Machine-learning estimates, not calculations

Compound	Method	Remark	Interface separation energy [J m⁻²]
I4̄2d CuInSe₂(101) covered by Fm3̄m Co(111)	estimated r2SCAN+rVV10	this method failed a lab check: work of separation	1.81
R3̄ CrI₃(0001) covered by Pm3̄m AuZn(111)	estimated r2SCAN+rVV10	this method failed a lab check: work of separation	0.5
Fm-3m Au(110) on Immm Li2PdO2(011)	estimated r2SCAN+rVV10	this method failed a lab check: work of separation	1.01
Pm3̄m TmIn₃(110) covered by Im3̄m W(110)	estimated r2SCAN+rVV10	-	3.11